{"compound": "Nb3CrMn", "space_group": "Cmcm", "method": "ML-DFT-r2SCAN", "plasma frequency [eV]": 4.57}
{"compound": "MgCuAs", "space_group": "P4/nmm", "method": "ML-DFT-r2SCAN", "plasma frequency [eV]": 1.07}
{"compound": "Ni3Cu4Au2", "space_group": "C2/m", "method": "ML-DFT-r2SCAN", "plasma frequency [eV]": 4.93}
{"compound": "Sc3Nb7AuC4", "space_group": "I-4", "method": "ML-DFT-r2SCAN", "plasma frequency [eV]": 1.82}
{"compound": "Sc2PdAg", "space_group": "P4/mmm", "method": "ML-DFT-r2SCAN", "plasma frequency [eV]": 5.76}
{"compound": "Hf4C3", "space_group": "Imma", "method": "ML-DFT-r2SCAN", "plasma frequency [eV]": 3.16}
{"compound": "Mn14V14Cr2CoIr", "space_group": "Cmmm", "method": "ML-DFT-r2SCAN", "plasma frequency [eV]": 3.63}
{"compound": "Zn21Cu24Ni16Sn3", "space_group": "P3m1", "method": "ML-DFT-r2SCAN", "plasma frequency [eV]": 5.15}
{"compound": "La2Ni4IrSn3", "space_group": "P-4m2", "method": "ML-DFT-r2SCAN", "plasma frequency [eV]": 3.42}
{"compound": "Mn6FeTi", "space_group": "P4/mmm", "method": "ML-DFT-r2SCAN", "plasma frequency [eV]": 3.20}
{"compound": "Sr6YSi3Sn6Pd10", "space_group": "I-42m", "method": "ML-DFT-r2SCAN", "plasma frequency [eV]": 3.03}
{"compound": "Sr6Al5Zn2Au4", "space_group": "C2/m", "method": "ML-DFT-r2SCAN", "plasma frequency [eV]": 3.16}
{"compound": "ZrScTi2GaFe2", "space_group": "Pmma", "method": "ML-DFT-r2SCAN", "plasma frequency [eV]": 2.70}
{"compound": "Sc2Fe3Pd2", "space_group": "C2/m", "method": "ML-DFT-r2SCAN", "plasma frequency [eV]": 3.45}
{"compound": "Pd5Au4In", "space_group": "P4/mmm", "method": "ML-DFT-r2SCAN", "plasma frequency [eV]": 5.59}
{"compound": "Sc4Al2Ga3Ni9", "space_group": "Pm", "method": "ML-DFT-r2SCAN", "plasma frequency [eV]": 3.43}
{"compound": "Co3RhTe8", "space_group": "C2/m", "method": "ML-DFT-r2SCAN", "plasma frequency [eV]": 4.09}
{"compound": "Ag5Pb2O6", "space_group": "P-31m", "method": "ML-DFT-r2SCAN", "plasma frequency [eV]": 2.30}
{"compound": "PdAu2Sn2", "space_group": "C2/c", "method": "ML-DFT-r2SCAN", "plasma frequency [eV]": 5.17}
{"compound": "Y3Au2Zn", "space_group": "P4/mmm", "method": "ML-DFT-r2SCAN", "plasma frequency [eV]": 4.42}
{"compound": "Ba2Cu3ZnGe4", "space_group": "I41/amd", "method": "ML-DFT-r2SCAN", "plasma frequency [eV]": 4.34}
{"compound": "YCu2Si2", "space_group": "P4/nmm", "method": "ML-DFT-r2SCAN", "plasma frequency [eV]": 4.96}
{"compound": "SrCr3P2", "space_group": "C2/m", "method": "ML-DFT-r2SCAN", "plasma frequency [eV]": 1.69}
{"compound": "Ba2Mg4Zn5", "space_group": "Fmmm", "method": "ML-DFT-r2SCAN", "plasma frequency [eV]": 3.53}
{"compound": "Ba3MgAl5Ag5Pd", "space_group": "P-3", "method": "ML-DFT-r2SCAN", "plasma frequency [eV]": 3.61}
{"compound": "HfZr3AsP4Rh4", "space_group": "Imma", "method": "ML-DFT-r2SCAN", "plasma frequency [eV]": 2.72}
{"compound": "Y3CuAg2", "space_group": "P4/mmm", "method": "ML-DFT-r2SCAN", "plasma frequency [eV]": 4.90}
{"compound": "HfZrV4", "space_group": "F222", "method": "ML-DFT-r2SCAN", "plasma frequency [eV]": 1.92}
{"compound": "YFe2B2C", "space_group": "I4/mmm", "method": "ML-r2SCAN, from the Fermi surface", "mean plasma frequency [eV]": 2.97}
{"compound": "Y3AlGaSn4Pd3", "space_group": "P4", "method": "ML-DFT-r2SCAN", "plasma frequency [eV]": 3.55}
{"compound": "Y5BeCu4Pd4", "space_group": "P4/mmm", "method": "ML-DFT-r2SCAN", "plasma frequency [eV]": 4.21}
{"compound": "Ca2In5As2", "space_group": "P4/mmm", "method": "ML-DFT-r2SCAN", "plasma frequency [eV]": 4.95}